These calculated values have been blurred a little, so none is exact.

For the interfacial segregation energy relative to bulk In$_{0.5}$Ga$_{0.5}$P for N in place of P at the interface of In0.5Al0.5P on In0.5Ga0.5P(001) (0.78×10¹⁴ per cm²), the approximate r2SCAN value is about -0.66 eV.
For reference, the approximate r2SCAN interfacial segregation energy relative to bulk GaN for interfacial Si occupying Al or Ga lattice sites in the AlN/GaN(0001) heterostructure (2.85×10¹⁴ cm⁻²) is about 0.2 eV.
Going by approximate HSE06 + SOC, the band offset VBM(Al$_{0.8125}$Ga$_{0.1875}$P) − VBM(AlP) for Al0.8125Ga0.1875P/AlP on Al0.6875Ga0.3125P(001) should be about -0.04 eV.
Approximate r2SCAN puts the impurity energy difference (In$_{0.25}$Ga$_{0.75}$As bulk minus GaAs bulk) for interfacial As-site C in the In$_{0.25}$Ga$_{0.75}$As/GaAs(001) heterostructure (1.56×10¹⁴ cm⁻²) at about -0.16 eV.
For C in place of Ge or Si at the interface of Si0.5Ge0.5 on Si(111) (1.95×10¹⁴ per cm²) (remark: the alloy is an ordered stand-in), the approximate r2SCAN impurity energy in bulk Si$_{0.5}$Ge$_{0.5}$ relative to bulk silicon is about 0.1 eV.
Question: For C on O's site in alpha-quartz SiO2 (P3221), what is the metastable E(+2/+1) - E$_{VBM}$ in approximate r2SCAN? Answer: 1.38 eV.
Within the approximate HSE06 approximation, the E(0/−1) - E$_{VBM}$ for the C$_{\mathrm{Si}}$-Cl$_{\mathrm{C}}$ complex in 4H-silicon carbide (remark: C_Si–Cl_C(-1) can rearrange into a lower defect; C_Si–Cl_C can rearrange into a lower defect) takes the value 2.6 eV.
Modelling Mo-vacancy-assisted migration of Mo-site Re in cubic molybdenum (Im-3m, no. 229, bcc) with approximate r2SCAN, one finds that the highest solute-jump saddle-point energy E$_{sp}$ is about 1.73 eV.
At the approximate HSE06 level, the metastable E(+2/+1) - E$_{VBM}$ for C on O's site next to interstitial H in monoclinic HfO2 (P21/c) is 2.5 eV.
Approximate r2SCAN E(P site, 1st atomic layer of In$_{0.5}$Ga$_{0.5}$P) − E(main interface site) for Se in place of P at the interface of In0.5Al0.5P on In0.5Ga0.5P(001) (1.55×10¹⁴ per cm²): about 0.04 eV.
In the approximate HSE06 description of Si substituting for Ge at the interface between GaAs and the Ge(001) substrate (1.55×10¹⁴ cm⁻²), the energy of segregation from the germanium interior to the interface is -0.07 eV.
If approximate dielectric-dependent hybrid + SOC is used for BiScO3/SrHfO3 on LaScO3(001), the resulting band offset VBM(BiScO$_3$) − VBM(SrHfO$_3$) is about 1.4 eV.
With the approximate r2SCAN+rVV10 with HSE06 band edges functional, the φ$_{Bn}$ for Y$_2$C$_3$(110) on top of Au$_2$O$_3$(110) (remark: this method failed a lab check: a barrier's change between two metals on one substrate) works out to 0.87 eV.
Estimated E(−2/−3) - E$_{VBM}$ for Sc on Hf's site next to Si on Hf's site in HfO2 (Pca21) (approximate HSE06): 5.5 eV.
